Surrogate-model predictions

Formula & Theory & Work of interfacial separation [J/m²] \\
\hline
Im-3m Fe(100) on Pm-3m NdCd(100) & surrogate r2SCAN+rVV10 & 3.1 \\
cubic ErSb (100) covered by B2 TmTl (111) & surrogate r2SCAN+rVV10 & 1.5 \\
Fd-3m LaPt2(110) on Fm-3m LaBi(100) & surrogate r2SCAN+rVV10 & 1.7 \\
I4/mmm TiAl3(001) on Pm-3n Nb3Sn(100) & surrogate r2SCAN+rVV10 & 3.6 \\